Read every value below as a machine-learned estimate of what the stated method would give, not as a calculation or measurement. Some random noise has been added.

Within the estimated r2SCAN+rVV10 approximation, the relaxed separation work for Pt(111) deposited over N at an areal density of 5.3 nm^-2 on A-type sesquioxide-type La2O3(0001) (remark: this method failed a lab check: a work of adhesion's change between two substrates) takes the value 1.1 J/m2.
The estimated r2SCAN+rVV10 data give the relaxed work of separation (cost per unit area of detaching the film, with the impurity on the more favourable face) for a layer of La(001) on a substrate of B-ended TiB2(0001) (aluminium diboride structure) with S at a dose of 7.4e14 cm^-2 sandwiched between them (remark: this method has passed no lab check, and failed one on pairs that react) as 3.1 J/m².
System: a film of W(110) on Ga2O3(100) (β-gallia structure) with Zr at an areal density of 8.5 nm^-2 at the interface (remark: this method failed a lab check: a work of adhesion's change between two substrates); functional: estimated r2SCAN+rVV10; relaxed separation work (lower of the values for leaving the impurity on the film or on the substrate): 2.9 J/m².
The estimated r2SCAN+rVV10 relaxed separation work (lower of the values for leaving the impurity on the film or on the substrate) for an interface holding Si impurities at 9.8e14 cm⁻² between Cu(111) and TiSi-ended Mn5Si3-type Ti5Si3(10-11) (remark: this method has passed no lab check, and failed one on pairs that react) is 3.06 J/m2.
Estimated r2SCAN relaxed separation energy per unit area for the W(110)/matlockite-type LaOBr(001) boundary decorated with 10.5 P atoms per square nanometre (remark: not checked against measurements): 0.14 J/m².
